Sr3NiSb2MoO10 [P-3m1] was studied in ML-DFT-r2SCAN, where its V/N equals 13.6 Å3/atom.